Approximate values: calculated results with some random noise added.

Within approximate DFT (r2SCAN), the highest saddle-point energy for solute jumps for vacancy-assisted diffusion of substitutional oxygen on carbon sites in hexagonal silicon carbide (P6_3mc, No. 186, 4H, 2+ charge state) comes to 2.22 eV.
Approximate DFT (r2SCAN) | vacancy-assisted diffusion of substitutional niobium on rhodium sites in rhodium | E_bind of the vacancy-impurity complex (attractive if > 0) | -0.01 eV
Modelling oxygen occupying the arsenic site at the boundary between the In0.25Ga0.75As layer and the underlying GaAs(001) (1.56×10¹⁴ per cm²) with approximate DFT (r2SCAN), one finds that the relative energy when substituting for As in the 8th GaAs atomic layer (main interface site = 0) is 0.3 eV.
Note that the approximate hybrid DFT (HSE06) metastable (+/0) charge transition level above the VBM for the hydrogen–oxygen complex (H_i–O_i) in monoclinic hafnium oxide (P2_1/c, No. 14) is about 2.45 eV.
Within approximate r²SCAN+rVV10 with HSE06 band edges, the band offset VBM(GeSb2Te4) − VBM(Ba2ZnSb2) for the rhombohedral GeSb2Te4(0001)/orthorhombic Ba2ZnSb2(010) interface comes to -0.9 eV.
For a system consisting of the tetragonal Ca2ZnN2(001)/tetragonal ZrO2(001) interface, the approximate r²SCAN+rVV10 with HSE06 band edges band offset CBM(Ca2ZnN2) − CBM(ZrO2) is 0.7 eV.
Going by approximate hybrid DFT (HSE06), the highest saddle-point energy for solute jumps for vacancy-assisted diffusion of substitutional carbon on oxygen sites in monoclinic zirconia (P2_1/c, No. 14, monoclinic, neutral charge state) should be about 2.86 eV.
